Rough figures, taken from calculations and perturbed at random

crystal & space group & system & method & remark & result \\
\hline
monoclinic HfO2 & - & S atom occupying an O site beside C replacing an O atom & approximate HSE06 & a level of C_O–S_O may be missing & (+1/0) level measured from the valence band maximum 3.17 eV \\
wurtzite GaN & P63mc & Sc on Ga's site next to Zn on Ga's site & approximate HSE06 & - & 0/-1 charge-state transition energy above the VBM 0.64 eV \\
HfZrO4 & Pc & nearest-neighbor pair of a Sc_Hf substitution and C in place of one O atom, an ordered alloy & approximate HSE06 & - & position of the -1/-3 level above the VBM 3.87 eV \\